GeAl6Sn2 (P-62m); ML-r²SCAN; ρ_0λ product 10.9 ×10⁻¹⁶ Ω m²